Compound  Functional  Remark  Mass density (ρ) [g/cc]
amorphous Ge20.3Si7.2Ga6.9O65.5  ML-r²SCAN+rVV10  a learned potential made the glass  3.5
amorphous Sn16.7Zn16.7Mg8.3O58.3  ML-r²SCAN+rVV10  a learned potential made the glass  5.8
amorphous Si–Al–B–O–N (28 at.% Si, 7.8 at.% Al, 7.3 at.% B, 13.1 at.% O and 43.8 at.% N)  ML-r²SCAN+rVV10  a learned potential made the glass  2.9
amorphous In19.4Nb7.4Zr6Sn2.5O64.7  ML-r²SCAN+rVV10  a learned potential made the glass  6.1
amorphous Zr74B11Fe13Ni2  ML-r2SCAN meta-GGA  a learned potential made the glass  6.6
amorphous Sn46In36Ga10Al8 oxide  ML-r²SCAN+rVV10  a learned potential made the glass  6.4
amorphous GeTeSe (atomic ratio Ge:Te:Se = 19:33:48)  ML-r²SCAN+rVV10  a learned potential made the glass  4.7
amorphous FeTaMnP (atomic ratio Fe:Ta:Mn:P = 78:6:5:11)  ML-r2SCAN meta-GGA  a learned potential made the glass  8.1
amorphous TiKSe (atomic ratio Ti:K:Se = 66:23:11)  ML-r²SCAN+rVV10  a learned potential made the glass  3.3
amorphous La27.6In9.2Al3.2O60  ML-r²SCAN+rVV10  a learned potential made the glass  6.2
amorphous Si60Al31Mg9 oxide  ML-r²SCAN+rVV10  a learned potential made the glass  2.5
amorphous Zr43Ta33Al24 oxide  ML-r²SCAN+rVV10  a learned potential made the glass  6.0
amorphous BaNiAl (atomic ratio Ba:Ni:Al = 38:32:30)  ML-r2SCAN meta-GGA  a learned potential made the glass  4.6
amorphous ZrSeS (atomic ratio Zr:Se:S = 30:48:22)  ML-r²SCAN+rVV10  a learned potential made the glass  4.7
amorphous Y36.2Si3.1O60.6  ML-r²SCAN+rVV10  a learned potential made the glass  5.0
amorphous ZrMoW (atomic ratio Zr:Mo:W = 34:33:33)  ML-r2SCAN meta-GGA  a learned potential made the glass  11.0
amorphous AlSbTe (atomic ratio Al:Sb:Te = 12:19:69)  ML-r²SCAN+rVV10  a learned potential made the glass  5.5
amorphous W20.8Sn5.5O73.6  ML-r²SCAN+rVV10  a learned potential made the glass  5.6
amorphous AgGeSbSe (atomic ratio Ag:Ge:Sb:Se = 15:8:25:52)  ML-r²SCAN+rVV10  a learned potential made the glass  5.6
amorphous Al67La33 oxynitride with 55% N  ML-r²SCAN+rVV10  a learned potential made the glass  4.5
amorphous Sn26.7Ga8O65.3  ML-r²SCAN+rVV10  a learned potential made the glass  6.4
amorphous La–Si–O–N (23.1 at.% La, 18.9 at.% Si, 29 at.% O and 29 at.% N)  ML-r²SCAN+rVV10  a learned potential made the glass  5.2
amorphous Ni56Lu37Si7 oxide  ML-r²SCAN+rVV10  a learned potential made the glass  7.4
amorphous In81Ga9Sn6Zn4 oxide  ML-r²SCAN+rVV10  a learned potential made the glass  6.7